Predictions of a model fitted to DFT for known or invented materials (not first-principles results):

When Bi3Ca6As (P2_1/c) is calculated with ML-r2SCAN+rVV10, the ΔE_f with SOC is -1.06 eV per atom. When Cu2Pt3 (P-3m1) is calculated with ML-r2SCAN, the imaginary part of the interband dielectric function at 0.5 eV is 86. When RhMn3Te8 (P2/m) is calculated with ML-r2SCAN, the abs(P(E_F)) is 35.9 %. We ran ML-r2SCAN on Ru2HfGa (Fm-3m) and found that its stiffness matrix element C44 is 88.5 GPa. We ran ML-r2SCAN on SnAuSc2 (P2_1/m) (remark: probably metallic, and in good metals electrons carry most of the heat) and found that its κ_ph,min is 0.626 W/(m·K). When Rh7Pt5Co4Ti2 (P4/mmm) is calculated with ML-r2SCAN, the stiffness matrix element C12 is 150 GPa. We ran ML-r2SCAN on AuPtPdIn6Eu (P-3m1) and found that its estimated SOC-corrected band gap is 0.00 eV. When a cubic Fe(100)/tetragonal Rb2HgO2(001) junction is calculated with ML-r2SCAN+rVV10, the shortest interatomic distance across the interface is 1.95 Å.